Compound & Symmetry & Theory & sub-bandgap reflectance \\
\hline
monoclinic BaGeSiO$_5$ & C2/c, No. 15 & ML-HSE06 & 0.082 \\
orthorhombic KSrBr$_3$ & Pnma, No. 62 & ML-r²SCAN and r²SCAN+rVV10 & 0.0596 \\
RuSeS & P213 & ML-HSE06 & 0.315 \\
RbNH2SO3 & P21/c & ML-HSE06 & 0.0404 \\
Au2O(SO3)2 & Pba2 & ML-r²SCAN and r²SCAN+rVV10 & 0.121 \\
tetragonal Cu$_2$MgO$_4$ & I4$_1$/amd, No. 141 & ML-r2SCAN & 0.168 \\
cubic Ca$_4$Al$_6$O$_{12}$S & I$\bar{4}$3m, No. 217 & ML-HSE06 & 0.0517 \\
orthorhombic In$_4$TiSi$_2$O$_9$F$_6$ & C222, No. 21 & ML-HSE06 & 0.071 \\
monoclinic La$_4$Si$_5$SnO$_{18}$ & P2$_1$/c, No. 14 & ML-HSE06 & 0.074 \\
MgB9Sb & R-3m & ML-r2SCAN & 0.242 \\
orthorhombic MoO$_2$F$_2$ & Cmcm, No. 63 & ML-HSE06 & 0.085 \\
Ba2FeAl3O8 & P21 & ML-HSE06 & 0.071 \\
triclinic SrY$_2$(P$_2$O$_7$)$_2$ & P$\bar{1}$, No. 2 & ML-r²SCAN+U and HSE06 & 0.0553 \\
cubic Rb$_2$PbCl$_6$ & I$\bar{4}$3m, No. 217 & ML-r²SCAN+U and HSE06 & 0.074 \\
SrB2C2 & I4/mcm & ML-HSE06 & 0.272 \\
monoclinic Ra$_2$SrCuCr$_2$F$_{14}$ & C2/c, No. 15 & ML-r²SCAN+U and HSE06 & 0.0450 \\